- amorphous In0.7Tm0.3O1.5/InSb interface: ML-r2SCAN with hybrid band edges (remark: a learned potential made the glass; this method failed a lab check; 4f levels left out) electron barrier from InSb into In0.7Tm0.3O1.5 0.7 eV
- amorphous Ti0.6Al0.4O1.31N0.33/Ge interface: ML-r2SCAN with hybrid band edges (remark: a learned potential made the glass; this method failed a lab check) electron barrier from Ge into Ti0.6Al0.4O1.31N0.33 1.2 eV
- amorphous Hf2B2O7/InP interface: ML-r2SCAN with hybrid band edges (remark: a learned potential made the glass; this method failed a lab check) electron barrier from InP into Hf2B2O7 3.4 eV
- amorphous BaxMg1−xO (x = 0.7)/1L WSe2 interface: ML-r2SCAN with hybrid band edges (remark: a learned potential made the glass; this method failed a lab check) electron barrier from WSe2 into Ba0.7Mg0.3O1 2.7 eV
- amorphous Hf0.8Sr0.2O1.54N0.17 on monolayer WSe2: ML-r2SCAN with hybrid band edges (remark: a learned potential made the glass; this method failed a lab check) electron barrier from WSe2 into Hf0.8Sr0.2O1.54N0.17 2.3 eV
- amorphous Lu2Sr2O5 on Si: ML-r2SCAN with hybrid band edges (remark: a learned potential made the glass; this method failed a lab check) electron barrier from Si into Lu2Sr2O5 1.3 eV
- amorphous Ta0.7Y0.3O2.2/1L WS2 interface: ML-r2SCAN with hybrid band edges (remark: a learned potential made the glass; this method failed a lab check) electron barrier from WS2 into Ta0.7Y0.3O2.2 1.2 eV
- amorphous Al0.6Ca0.4O1.3/GaN interface: ML-r2SCAN with hybrid band edges (remark: a learned potential made the glass; this method failed a lab check) electron barrier from GaN into Al0.6Ca0.4O1.3 2.1 eV
- amorphous Hf0.5Mg0.5O0.91N0.39/InGaAs2 interface: ML-r2SCAN with hybrid band edges (remark: a learned potential made the glass; this method failed a lab check) electron barrier from InGaAs2 into Hf0.5Mg0.5O0.91N0.39 2.3 eV
- amorphous La0.8Sc0.2O1.5/Si interface: ML-r2SCAN with hybrid band edges (remark: a learned potential made the glass; this method failed a lab check) electron barrier from Si into La0.8Sc0.2O1.5 1.8 eV
- amorphous LuTaO4/1L WS2 interface: ML-r2SCAN with hybrid band edges (remark: a learned potential made the glass; this method failed a lab check) electron barrier from WS2 into LuTaO4 1.7 eV
- amorphous Ti0.6Y0.4O1.31N0.33 on GaN: ML-r2SCAN with hybrid band edges (remark: a learned potential made the glass; this method failed a lab check) electron barrier from GaN into Ti0.6Y0.4O1.31N0.33 0.6 eV